Surrogate-model predictions

We ran ML-predicted r²SCAN+rVV10 on lanthanum(001)/molybdenum disilicide-structured tungsten disilicide (101) (remark: this method has passed no lab check, and failed one on pairs that react) and found that its interface separation energy is 2.98 J m-2.
When pyrite-type palladium diarsenide (100) on top of cubic calcium(100) is calculated with ML-predicted r²SCAN+rVV10, the work of separation per unit area is 2.09 J m-2.
When orthorhombic magnesium dititanate (110) on top of ferroelectric orthorhombic zirconia(100) is calculated with ML-predicted r²SCAN+rVV10, the work of separation per unit area is 1.6 J m-2.
We ran ML-predicted r²SCAN+rVV10 on CsCl-type NdCd(110) on top of hexagonal Hf$_5$Ge$_3$(10$\bar{1}$0) and found that its work of separation per unit area is 2.82 J m-2.
When R32 Ni3Se2(10-11) on Pm-3n Mo3Ga(110) is calculated with ML-predicted r²SCAN+rVV10, the work of separation per unit area is 3.24 J m-2.
When tetragonal Mn$_2$Au(001) on top of cubic rubidium auride oxide (110) is calculated with ML-predicted r²SCAN+rVV10 (remark: this method failed a lab check: work of separation), the work of separation per unit area is 1.04 J m-2.
We ran ML-predicted r²SCAN+rVV10 on Pm-3m ZrIr3(110) on Pm-3n Mo3Si(110) and found that its work of separation per unit area is 6.3 J m-2.
When tetragonal zinc cyanamide (110) on top of tetragonal copper gallium sulfide (101) is calculated with ML-predicted r²SCAN+rVV10, the work of separation per unit area is 1.31 J m-2.